# Learned estimates of DFT results for possibly hypothetical materials

## triclinic La2Ag3Au2 [No. 2]
ML-r²SCAN results
shear modulus: 21.0 GPa